Surrogate-model predictions

At the ML-estimated HSE06 level, the first-neighbour pair formed by La on the Ga sublattice and an extra Fe atom between lattice sites in monoclinic Ga2O3 shows a neutral complex dissociation energy of 0.16 eV. According to ML-predicted HSE06, As on Si's site next to interstitial Fe in α-quartz SiO2 (P3221) has a binding energy (Fermi level at mid-gap) of 1.29 eV. At the ML-HSE06 level, a complex of substitutional Pd on the Si sublattice and a Cu atom at an interstitial site in diamond cubic Si (Fd-3m) shows an association energy for Pd_Si(-1) + Cu_i(0) → Pd_Si–Cu_i(-1) of 1.05 eV. At the estimated HSE06 level, a nearest-neighbor pair of S in place of one Si atom and P replacing a Si atom in 4H-SiC (P63mc) shows a binding energy of the pair in charge state +3 of -1 eV.